Surrogate-model predictions

hexagonal MoSe2(0001)/trigonal Mg3Sb2(0001) interface / ML-r2SCAN+rVV10 / work of separation (WoS) 0.45 J/m²
F-43m InAs(100) on I41/amd ZrSiO4(110) / ML-r2SCAN+rVV10 / work of separation (WoS) 0.46 J/m²
cubic ZrIr3(111)/cubic CoSi2(111) interface / ML-r2SCAN+rVV10 / work of separation (WoS) 4.21 J/m²
Sc(0001)/Ti2N(110) interface / ML-r2SCAN+rVV10 (remark: this method has passed no lab check, and failed one on pairs that react) / interfacial cleavage energy 2.77 J/m²
tetragonal Nb3B2(100)/cubic Mo3Si(100) interface / ML-r2SCAN+rVV10 / work of separation (WoS) 4.6 J/m²
Pm-3m NbIr3(111) on Fm-3m Al(110) / ML-r2SCAN+rVV10 / work of separation (WoS) 4.05 J/m²
Im-3m Nb(100) on P63/mmc Zn(10-10) / ML-r2SCAN+rVV10 / work of separation (WoS) 3.13 J/m²
TiSi2(010) [Fddd]/hexagonal Ru(10-11) interface / ML-r2SCAN+rVV10 / work of separation (WoS) 4.91 J/m²